These calculated values have been blurred a little, so none is exact

{"formula": "HfSiO4", "sg": "I41/amd", "case": "one F atom in place of a host O atom directly beside P at a site normally held by Si", "xc": "approximate HSE06", "0/-4 thermodynamic level below the CBM [eV]": 1.48}
{"formula": "A-type La2O3", "case": "single O interstitial and O at an interstitial site side by side", "xc": "approximate HSE06", "E_C − ε(+2/0) [eV]": 4.51}
{"formula": "wurtzite GaN", "case": "Al occupying one Ga site as a nearest neighbour of the V_Ga defect", "xc": "approximate HSE06", "+1/0 level below the conduction band minimum [eV]": 2.42}
{"formula": "quartz (SiO2)", "sg": "P3221", "case": "Ga_Si-N_O pair", "xc": "approximate HSE06", "depth of the -1/-2 level below the CBM [eV]": 2.74}
{"formula": "sapphire (Al2O3)", "case": "Si_Al-V_Al complex", "xc": "approximate HSE06", "remark": "Si_Al–v_Al(+2) can rearrange into a lower defect; the host may rearrange around Si_Al–v_Al(+2); Si_Al–v_Al can rearrange into a lower defect", "charge transition level (+2/+1) below the conduction band minimum [eV]": 7.7}
{"formula": "ZrSiO4", "sg": "I41/amd", "case": "single F atom replacing O as a nearest neighbour of the Zr vacancy", "xc": "approximate HSE06", "remark": "the host may rearrange around F_O–v_Zr(+1)", "E_C − ε(+1/-1) [eV]": 4.86}